Q: What does ML-r2SCAN give for BaTiWO6 (P-31c) (at 300 K)?
A: The lattice contribution to thermal conductivity in the isotopically pure limit is 2.3 W/(m·K).

Q: What does ML-r2SCAN+rVV10 give for TiGeO₃ (P2₁/m) (temp. 300 K)?
A: The lattice contribution to thermal conductivity in the isotopically pure limit is 7 W/(m·K).

Q: What does ML-r2SCAN give for Ba2Ge3O8 (P-3) (temperature: 300)?
A: The direction-averaged phonon thermal conductivity of the isotopically pure crystal at 300 K from the Boltzmann transport equation with r2SCAN is 1.9 W/(m·K).

Q: What does ML-r2SCAN give for LaRhTeO6 (P312) (at 300 K)?
A: The lattice contribution to thermal conductivity in the isotopically pure limit is 8 W/(m·K).

Q: What does ML-r2SCAN give for H12C7SN8O4 (Cmcm) (temperature: 300)?
A: The direction-averaged phonon thermal conductivity of the isotopically pure crystal at 300 K from the Boltzmann transport equation with r2SCAN is 1.8 W/(m·K).

Task: estimate the ML-r2SCAN+rVV10 result for RbPCl₆ (C2/c).
Answer: direction-averaged phonon thermal conductivity of the isotopically pure crystal at 300 K from the Boltzmann transport equation with r2SCAN 0.5 W/(m·K)

Task: estimate the ML-r2SCAN result for Li₂Mg₂Si₄O₁₁ (P-1) (temp. 300 K).
Answer: lattice contribution to thermal conductivity in the isotopically pure limit 2.5 W/(m·K)

Task: estimate the ML-r2SCAN result for YCr₂Ga₃O₉ (P6₃cm) (temperature: 300).
Answer: direction-averaged phonon thermal conductivity of the isotopically pure crystal at 300 K from the Boltzmann transport equation with r2SCAN 12 W/(m·K)

Q: What does ML-r2SCAN give for In₃AuO₆ (P-1) (temp. 300 K)?
A: The lattice contribution to thermal conductivity in the isotopically pure limit is 7 W/(m·K).

Q: What does ML-r2SCAN+rVV10 give for Cs4Cd2SnSiTe8 (P-42m)?
A: The direction-averaged phonon thermal conductivity of the isotopically pure crystal at 300 K from the Boltzmann transport equation with r2SCAN is 0.6 W/(m·K).

Task: estimate the ML-r2SCAN result for In4HfGe2O12 (C2/m) (temperature: 300).
Answer: direction-averaged phonon thermal conductivity of the isotopically pure crystal at 300 K from the Boltzmann transport equation with r2SCAN 10 W/(m·K)

Q: What does ML-r2SCAN+U give for Bi₂MnO₄ (Pm) (temp. 300 K)?
A: The lattice contribution to thermal conductivity in the isotopically pure limit is 2.2 W/(m·K).

Q: What does ML-r2SCAN give for Ag₄BeSi₂Se₇ (C2) (temperature: 300)?
A: The direction-averaged phonon thermal conductivity of the isotopically pure crystal at 300 K from the Boltzmann transport equation with r2SCAN is 0.4 W/(m·K).

Q: What does ML-r2SCAN give for K₄GaLa₂Si₃O₁₂F (Cc)?
A: The direction-averaged phonon thermal conductivity of the isotopically pure crystal at 300 K from the Boltzmann transport equation with r2SCAN is 1.2 W/(m·K).

Q: What does ML-r2SCAN give for Al₃In₆B₆Sb₃Se₁₀ (Pmmm) (temperature: 300)?
A: The direction-averaged phonon thermal conductivity of the isotopically pure crystal at 300 K from the Boltzmann transport equation with r2SCAN is 4 W/(m·K).

Task: estimate the ML-r2SCAN result for Bi2SrSc2O7 (Fmm2) (temperature: 300).
Answer: direction-averaged phonon thermal conductivity of the isotopically pure crystal at 300 K from the Boltzmann transport equation with r2SCAN 2.0 W/(m·K)

Q: What does ML-r2SCAN+U give for Sr₂AsFeO₆ (P2₁/c) (temp. 300 K)?
A: The lattice contribution to thermal conductivity in the isotopically pure limit is 3 W/(m·K).

Q: What does ML-r2SCAN give for O (Fd-3m) (temp. 300 K)?
A: The lattice contribution to thermal conductivity in the isotopically pure limit is 22 W/(m·K).

Task: estimate the ML-r2SCAN result for Ag₂BeSiS₄ (I-42m) (temperature: 300).
Answer: direction-averaged phonon thermal conductivity of the isotopically pure crystal at 300 K from the Boltzmann transport equation with r2SCAN 1.7 W/(m·K)

Q: What does ML-r2SCAN give for CeTi₇O₁₆ (P1)?
A: The direction-averaged phonon thermal conductivity of the isotopically pure crystal at 300 K from the Boltzmann transport equation with r2SCAN is 2.8 W/(m·K).

Q: What does ML-r2SCAN give for Li₈Np₃PaPb₈O₂₄ (P-4)?
A: The direction-averaged phonon thermal conductivity of the isotopically pure crystal at 300 K from the Boltzmann transport equation with r2SCAN is 1.4 W/(m·K).

Q: What does ML-r2SCAN give for CrSi35C36 (P3m1)?
A: The direction-averaged phonon thermal conductivity of the isotopically pure crystal at 300 K from the Boltzmann transport equation with r2SCAN is 244 W/(m·K).

Q: What does ML-r2SCAN give for LiAt·H₂O (Pmma)?
A: The direction-averaged phonon thermal conductivity of the isotopically pure crystal at 300 K from the Boltzmann transport equation with r2SCAN is 1.6 W/(m·K).

Q: What does ML-r2SCAN give for Mn8CdIn16O34 (Ama2)?
A: The direction-averaged phonon thermal conductivity of the isotopically pure crystal at 300 K from the Boltzmann transport equation with r2SCAN is 5 W/(m·K).